Estimated by a model fitted to DFT

compound, case, theory, binding energy of the complex formed via Ta_Hf(-3) + Cu_i(-1) → Ta_Hf–Cu_i(-4) [eV]
ferroelectric orthorhombic HfO2, complex of substitutional Ta on the Hf sublattice and a Cu_i interstitial, ML-HSE06, 0.78